Learned estimates of DFT results (not calculations).

According to ML-r²SCAN, BaEuCr4Sb24W4 [Cm] has a C11 of 126 GPa.
At the ML-r²SCAN level, Zr2CuN [Cmcm] shows a C11 of 290 GPa.
At the ML-r²SCAN level, RuTa3S6 [P6322] shows a C11 of 257 GPa.
At the ML-r²SCAN+rVV10 level, Y3SbTe [P21/m] shows a C11 of 101 GPa.
At the ML-r²SCAN level, CaPd2Sn [Fm-3m] shows a C11 of 129 GPa.
According to ML-r²SCAN, W5Ag3 [P4/mcc] has a C11 of 351 GPa.
According to ML-r²SCAN, LiCu2LaP2O8(OH)2 [C2/c] has a C11 of 156 GPa.
At the ML-r²SCAN level, MoPdPt [Imm2] shows a C11 of 452 GPa.
According to ML-r²SCAN, Ce2CoCuNi2 [C2/m] has a C11 of 128 GPa.
According to ML-r²SCAN, Mg2CuZn3 [P63/mmc] has a C11 of 156 GPa.
At the ML-r²SCAN level, lithium hydrogen difluoride [Pnnm] shows a C11 of 81 GPa.
According to ML-r²SCAN, Y2Ga2Sc [P4/mbm] has a C11 of 133 GPa.
At the ML-r²SCAN level, TbPdGa [Pnma] shows a C11 of 137 GPa.
According to ML-r²SCAN, VLaSi4 [R-3m] has a C11 of 201 GPa.
At the ML-r²SCAN level, ScPdCuZn [R3m] shows a C11 of 172 GPa.
At the ML-r²SCAN level, SrNiSn [Pnma] shows a C11 of 91 GPa.
At the ML-r²SCAN level, HfCrF4 [Cmmm] shows a C11 of 187 GPa.
At the ML-r²SCAN+rVV10 level, Ga9H16O [P31] shows a C11 of 36 GPa.
According to ML-r²SCAN, Hf4TaC5 [I4/m] has a C11 of 551 GPa.
At the ML-r²SCAN+rVV10 level, CaBi2Te4 [Cmcm] shows a C11 of 73 GPa.
At the ML-r²SCAN level, RbCuMnS2 [I-4m2] shows a C11 of 92 GPa.
At the ML-r²SCAN level, PdSiTe2 [I-42d] shows a C11 of 81 GPa.
At the ML-r²SCAN+rVV10 level, Ba2Zn2Sb3 [C2/m] shows a C11 of 73 GPa.
According to ML-r²SCAN+rVV10, Mg4MnS5 [Cm] has a C11 of 94 GPa.
At the ML-r²SCAN level, Pr6Mg3Zn11Cd4Pd13 [C2/m] shows a C11 of 134 GPa.
According to ML-r²SCAN, Ti5MoC6 [C2/m] has a C11 of 556 GPa.
At the ML-r²SCAN level, Ca2AuGa3 [Fmmm] shows a C11 of 115 GPa.
According to ML-r²SCAN, ordered HfTa0.5Nb0.5Si [Immm] has a C11 of 244 GPa.
According to ML-r²SCAN, CaLaGaSe4 [Pnma] has a C11 of 70 GPa.
According to ML-r²SCAN, Er5Fe2Co3Sn5 [P21/m] has a C11 of 141 GPa.
At the ML-r²SCAN level, ordered CaB2Ga0.5Al1.5 [P-4m2] shows a C11 of 207 GPa.
At the ML-r²SCAN level, Pu7In2S2 [Imm2] shows a C11 of 92 GPa.